Machine-learning estimates, not calculations

surrogate r2SCAN+rVV10 predicts that Rh$_{2}$P (110) with a Ba$_{3}$SnO (110) overlayer has a work of separation of 1.57 J/m2.
surrogate r2SCAN+rVV10 predicts that Cu$_{2}$SiSe$_{3}$ (010) with a PbTe (100) overlayer has a work of separation of 0.45 J/m2.
surrogate r2SCAN+rVV10 gives P21/m Ta2Se3(10-1) on P63/mmc PdTe(10-10) a work of separation of 0.45 J/m2.
surrogate r2SCAN+rVV10 predicts that Mo (100) with a HoHg (100) overlayer has a work of separation of 3.66 J/m2.
surrogate r2SCAN+rVV10 predicts that Hf$_{2}$Si (101) with a Nb (110) overlayer has a work of separation of 3.77 J/m2.
surrogate r2SCAN+rVV10 gives TiW (100) [bcc (100)] with a LaGa$_{2}$ (10-12) overlayer a work of separation of 3.26 J/m2.
surrogate r2SCAN+rVV10 gives NdRhO$_{3}$ (100) with a NdCd (100) overlayer (remark: this method failed a lab check: work of separation) a work of separation of 4.69 J/m2.
surrogate r2SCAN+rVV10 gives Sb(0001) on TaSi2(0001) (C40 structure) (remark: this method has passed no lab check, and failed one on pairs that react) a work of separation of 1.22 J/m2.
surrogate r2SCAN+rVV10 gives I4/mmm NbPd3(101) on P3121 IrGe4(10-10) a work of separation of 3.69 J/m2.
surrogate r2SCAN+rVV10 gives BaAg$_{5}$ (11-21) with a TiSb$_{2}$ (110) overlayer a work of separation of 1.53 J/m2.
surrogate r2SCAN+rVV10 predicts that P42/n Hf3Ge(100) on Pm-3m TbHg(100) has a work of separation of 3.32 J/m2.
surrogate r2SCAN+rVV10 gives Si (110) with an ilmenite-type CaSnO$_{3}$ (0001) overlayer a work of separation of 0.45 J/m2.
surrogate r2SCAN+rVV10 predicts that AlSb (100) with a FeCo (110) overlayer (remark: this method failed a lab check: work of separation) has a work of separation of 2.14 J/m2.
surrogate r2SCAN+rVV10 gives ScAlN$_{2}$ (010) [wurtzite (10-10)] with a CaO$_{2}$H$_{2}$ (0001) overlayer a work of separation of 1.72 J/m2.
surrogate r2SCAN+rVV10 gives Pt (001)/Ta-terminated Ta$_{2}$N (10−11) (ε-Fe2N type) (remark: this method has passed no lab check, and failed one on pairs that react) a work of separation of 6.14 J/m2.
surrogate r2SCAN+rVV10 predicts that Be (0001)/ZnWO$_{4}$ (010) (wolframite type) (remark: this method failed a lab check: a work of adhesion's change between two substrates) has a work of separation of 1.1 J/m2.